Predictions of a model fitted to DFT for real and hypothetical materials (not simulated directly):

crystal, space group, system, method, remark, result
Li2Cd, P63/mmc, (10-10) surface, ML-r2SCAN+rVV10, -, work function 3.1 eV
"tetragonal CuInS2(110) covered by trigonal MgCl2(0001), coincidence cell 2", -, -, ML-r2SCAN+rVV10, this method failed a lab check, work of separation 0.2 J/m²
LaSi in contact with BeTe(110), -, -, ML-r2SCAN meta-GGA, -, interface energy -0.9 J/m²
ZrTaNbIr(110) surface, "F-43m, no. 216", -, ML-r2SCAN meta-GGA, -, surface energy 2.3 J/m2
C2/m NbSb2(001) on R3m InSe(0001), -, -, ML-r2SCAN+rVV10, this method failed a lab check, work of separation 1.0 J/m²
β-hafnium, -, isolated Mn solute atom, ML-r2SCAN meta-GGA, -, heat of solution from its element 0.3 eV
amorphous silicon boron strontium oxide (Si0.71B0.19Sr0.1O1.805), -, -, ML-r2SCAN+rVV10, a learned potential made the glass, formation energy -2.9 eV/atom
a-ITZO (Zn:Sn:In = 45:45:10), -, -, ML-r2SCAN+rVV10, a learned potential made the glass, density 6.3 g/cm³